Estimates for ideal, clean interfaces

formula & method & remark & ideal work of separation [J/m²] \\
\hline
RbSmS2(10-14) [R-3m] grown on AlSb(110) [F-43m] & estimated r2SCAN+rVV10 & - & 0.54 \\
Be2C(111) [Fm-3m] grown on ScTaO4(010) [P2/c] & estimated r2SCAN+rVV10 & - & 1.11 \\
Pm-3m TiRu(100) on P-62m Pd2Ge(10-10) & estimated r2SCAN+rVV10 & - & 4.24 \\
Cmcm TaB(001) on P42/mnm IrO2(100) & estimated r2SCAN+rVV10 & - & 4.91 \\
Cr(110) on WO2(100) (tugarinovite structure) & estimated r2SCAN+rVV10 & this method has passed no lab check, and failed one on pairs that react & 2.91 \\
Ca3AsN(100) [Pnma] grown on SiO2(100) [P41212] & estimated r2SCAN+rVV10 & - & 3.23 \\
Os(0001) on NbB(111) (CrB structure) & estimated r2SCAN+rVV10 & this method has passed no lab check, and failed one on pairs that react & 5.34 \\
Re(0001) on C(111) (diamond structure) & estimated r2SCAN+rVV10 & this method failed its lab check & 2.68 \\
AuSn4(010) [Ccce] grown on W(110) [Im-3m] & estimated r2SCAN+rVV10 & - & 2.79 \\
LaRh2(100) [Fd-3m] grown on Ta2C(0001) [P-3m1] & estimated r2SCAN+rVV10 & - & 4.33 \\
Sn(100) [I41/amd] grown on MoC(11-20) [P-6m2] & estimated r2SCAN+rVV10 & - & 2.49 \\
YTaO4(001) [P2/c] grown on MgS(100) [Fm-3m] & estimated r2SCAN+rVV10 & - & 1.51 \\
Ti-terminated TiB2(0001) with a Ce(001) overlayer & estimated r2SCAN+rVV10 & this method has passed no lab check, and failed one on pairs that react & 3.04 \\
Ta2Si(112) [I4/mcm] grown on TaS2(0001) [P63/mmc] & estimated r2SCAN+rVV10 & - & 2.6 \\
CaI2(0001) [P-3m1] grown on BiNbO4(010) [Pnna] & estimated r2SCAN+rVV10 & - & 0.2 \\
Pd(100) [Fm-3m] grown on BaZnO2(10-10) [P3121] & estimated r2SCAN+rVV10 & this method failed a lab check: work of separation & 1.54 \\
ScB2(10-11) [P6/mmm] grown on BaCeO3(001) [Pnma] & estimated r2SCAN+rVV10 & this method failed a lab check: work of separation & 1.78 \\
Fe4N(111) [Pm-3m] grown on ZrIr3(100) [Pm-3m] & estimated r2SCAN+rVV10 & - & 5.74 \\
LaSn3(111) [Pm-3m] grown on TaVO5(010) [Pnma] & estimated r2SCAN+rVV10 & this method failed a lab check: work of separation & 1.04 \\
Lu(10-10) [P63/mmc] grown on Au(110) [Fm-3m] & estimated r2SCAN+rVV10 & - & 4.07 \\
MoP(10-10) [P-6m2] grown on Si(111) [Fd-3m] & estimated r2SCAN+rVV10 & this method failed a lab check: work of separation & 2.35 \\
P42/mnm V8N(110) on Fm-3m NdSe(100) & estimated r2SCAN+rVV10 & - & 2.45 \\
Pm-3m HoMg(100) on I4/mmm La2O2Te(101) & estimated r2SCAN+rVV10 & this method failed a lab check: work of separation & 1.33 \\
Ag(001) on SiC(11−20) (4H structure) & estimated r2SCAN+rVV10 & this method failed its lab check & 1.89 \\
MoP(10-10) [P-6m2] grown on TiW(110) [Fd-3m] [bcc (110)] & estimated r2SCAN+rVV10 & - & 4.64 \\
ZrTe5(010) [Cmcm] grown on RbTmO2(0001) [R-3m] & estimated r2SCAN+rVV10 & this method failed a lab check: work of separation & 0.34 \\
Pt(111) [Fm-3m] grown on Ag(100) [Fm-3m] & estimated r2SCAN+rVV10 & - & 3.08 \\
VRh3(100) [Pm-3m] grown on Ti3InN(100) [Pm-3m] & estimated r2SCAN+rVV10 & - & 4.64 \\
Ar(110) [Fm-3m] grown on Al2O3(01-12) [R-3c] & estimated r2SCAN+rVV10 & - & 0.14 \\
Zn(0001) [P63/mmc] grown on Sb2TeSe2(0001) [R3m] & estimated r2SCAN+rVV10 & this method failed a lab check: work of separation & 0.4 \\
Ni3B(001) [Pnma] grown on CaMg2As2(10-11) [P-3m1] & estimated r2SCAN+rVV10 & this method failed a lab check: work of separation & 2 \\
P63/mmc Mg(0001) on I-43d Th3Sb4(110) & estimated r2SCAN+rVV10 & this method failed a lab check: work of separation & 1.15 \\